ML-r2SCAN meta-GGA predicts that Cu23O12 [P-3m1] has a wavelength at the reflectance minimum of 542 nm.